| Crystal | Symmetry | Functional | R(633 nm) [%] |
|---|---|---|---|
| tetragonal As1 Ir1 La1 N1 | P4/nmm | ML-r²SCAN | 34.2 |
| orthorhombic In2 Pt5 Ru1 | Pbam | ML-r²SCAN | 64.1 |
| cubic Al1 Ca2 Zn1 | Fm-3m | ML-r²SCAN | 50.9 |
| tetragonal Ca9 Ga33 Pd3 Pt7 Rh14 | P4/mmm | ML-r²SCAN | 56.4 |
| orthorhombic Al3 Sc2 Zn1 | Fmmm | ML-r²SCAN | 52.7 |
| YPt2RhCu | P4/nmm | ML-r²SCAN | 59.0 |
| rhombohedral Pd15 Pt6 Sb2 Sr3 Zn14 | R-3m | ML-r²SCAN | 59.6 |
| SrCa2Ge4 | Immm | ML-r²SCAN | 30.8 |
| tetragonal Ni1 Pd2 Zr1 | P4/mmm | ML-r²SCAN | 62.3 |
| monoclinic Mo2 N4 Ti1 Zr1 | P2/m | ML-r²SCAN | 66.1 |
| DyRh2Pt | Ama2 | ML-r²SCAN | 65.1 |
| cubic La1 Pd1 Y1 Zr1 | F-43m | ML-r²SCAN | 59.3 |
| trigonal Au2 Be1 Ga1 Pt1 | P3m1 | ML-r²SCAN | 60.8 |
| monoclinic Ca2 Mo1 Pd2 | C2/c | ML-r²SCAN | 54.1 |
| tetragonal Sn2 Sr2 Zn1 | P4/mbm | ML-r²SCAN | 50.1 |
| rhombohedral Ag11 Ir1 Ni3 Sr3 Zn1 | R-3m | ML-r²SCAN | 61.0 |
| Au2Pt3Mg4 | P-3m1 | ML-r²SCAN | 69.1 |
| monoclinic C2 Ge1 S3 Sc6 | C2/m | ML-r²SCAN | 37.5 |
| tetragonal Be14 Ca3 Co2 Cu4 Si4 | P42/nnm | ML-r²SCAN | 52.6 |
| tetragonal Fe5 Ge3 La1 Mg2 | I4/mmm | ML-r²SCAN | 53.5 |
| trigonal Ge5 Te7 | P-3m1 | ML-r2SCAN+rVV10 | 49.9 |
| orthorhombic Au1 Cu1 In1 Zn1 | Immm | ML-r²SCAN | 75.5 |
| orthorhombic Ba1 Ge4 Sr1 | Immm | ML-r²SCAN | 33.9 |
| tetragonal Pt2 Si1 Sn1 Sr1 | P4/nmm | ML-r²SCAN | 64.2 |